None of the values below was calculated or measured; each is a machine-learned estimate of what the named method would yield. Some random noise has been added.

For one Se atom in place of a host S atom and an extra Na atom on the monolayer side by side in monolayer WS2, the ML-estimated HSE06 binding energy (separated minus paired, all defects neutral) is about 0.5 eV.
For reference, the ML-estimated HSE06 binding energy (neutral pair relative to its separate neutral parts, positive if bound) for the nearest-neighbour configuration of substitutional Li on the W site and the Mo_W substitutional defect in monolayer WS2 is 0.9 eV.
Result for a vacancy of O next to interstitial Au in wurtzite ZnO (P63mc), ML-estimated HSE06 level, E$_b$ (energy released on pairing) for neutral pair from neutral constituents: about 4.0 eV.
The ML-estimated HSE06 prediction for the pairing energy (isolated defects minus complex) for neutral defects of a tellurium dopant on an oxygen site neighboring nitrogen at an interstitial site in o-hafnium(IV) oxide (Pca2<sub>1</sub>) is 1.32 eV.
ML-estimated HSE06 binding energy (positive if they attract) (between neutral defects) for the V_Ga-Li_i associate in CuAu-type InGaAs2 (ordered alloy phase): 2.2 eV.
In the ML-estimated HSE06 description of a complex of the Mn-on-Mo substitution and C occupying one S site at nearest-neighbour separation in monolayer MoS2, the neutral-pair binding energy is 1.15 eV.
Method: ML-estimated HSE06; property: pairing energy (isolated neutral defects minus neutral pair, positive if bound); structure: a vacant Te site paired with Ca occupying one Te site at nearest-neighbour distance in monolayer MoTe2; value: 0.3 eV.
In the ML-estimated HSE06 description of a single Nb atom replacing Mo with the As_S substitutional defect as its nearest neighbour in monolayer MoS2, the neutral-pair binding energy is 0.21 eV.
Evaluating the binding energy (positive if they attract) (between neutral defects) for Bi<sub>S</sub>–Cu<sub>i</sub> in zinc-blende ZnS (F-43m) with ML-estimated HSE06 gives about 3.0 eV.
Note on a Cl_{F}-V_{F} pair in cubic calcium fluoride: binding energy (positive if they attract) (between neutral defects) with ML-estimated HSE06 is 0.1 eV.
The predicted pair binding energy (neutral defects, isolated defects minus complex) for the scandium-bromine pair (Sc_i–Br_O) in hexagonal La2O3, using ML-estimated HSE06, is -0.48 eV.
The ML-estimated HSE06 result for the association energy (energy cost of separating the pair) for neutral pair from neutral constituents of Cl on O's site next to Si on Ti's site in rutile TiO2 (P42/mnm) is 1.4 eV.
With the ML-estimated HSE06 functional, the binding energy (positive if they attract) (between neutral defects) for a defect pair of a carbon interstitial defect and a fluorine dopant on an arsenic site (Cᵢ–F(As)) in CuAu-I ordered In₀.₅Ga₀.₅As (an ordered alloy) works out to 1.8 eV.
Note that the ML-estimated HSE06 pairing energy (neutral pair from neutral constituents, positive if bound) for the (Br_Se–B_i) defect complex in 2H-tungsten(IV) selenide (P63/mmc, #194) is 1.01 eV.
ML-estimated HSE06 binding energy (positive if they attract) (between neutral defects) for the (V(O)–Sn(Hf)) defect complex in ferroelectric orthorhombic HfO₂: 0.57 eV.
In this work, the association energy for neutral defects (> 0 is attractive) for Tiᵢ–C_O in α-quartz germanium dioxide at the ML-estimated HSE06 level is 4.4 eV.
